Learned estimates of DFT results for known or invented materials (not simulated directly):

formula  space group  method  remark  highest optical phonon frequency at Γ [cm^-1]
Zn2MgBaSbF5  P-1  ML-r²SCAN  without LO-TO splitting  460
HfBa2GeO6  I4/m  ML-r²SCAN  without LO-TO splitting  769
CuTeO4·H2O  P-1  ML-r²SCAN  without LO-TO splitting  3577
PbAlCuS4  Imma  ML-r²SCAN  without LO-TO splitting  379
Na2IrO6H6  P-1  ML-r²SCAN+rVV10  without LO-TO splitting  3726
Pd5Au6Zn  Cmmm  ML-r²SCAN  without LO-TO splitting  207
Au2FrAs  Cmcm  ML-r²SCAN  without LO-TO splitting  239
Pb3Na2Cl8  R-3m  ML-r²SCAN+U  without LO-TO splitting  222
NbMgO2  P63/mmc  ML-r²SCAN  without LO-TO splitting  639
VGdO4  C2/m  ML-r²SCAN  without LO-TO splitting  947
Ba16Re6O37  C2/m  ML-r²SCANh  without LO-TO splitting  869
Na2KSb  Fm-3m  ML-r²SCAN+rVV10  without LO-TO splitting  149
Li3CaCuTe3  I-4m2  ML-r²SCAN+rVV10  without LO-TO splitting  362
C11H12OS2  P-1  ML-r²SCAN  without LO-TO splitting  3140
Ga2Ag2Se3O  C2  ML-r²SCAN+rVV10  without LO-TO splitting  574
Sc2La4Se9  P1  ML-r²SCANh  without LO-TO splitting  264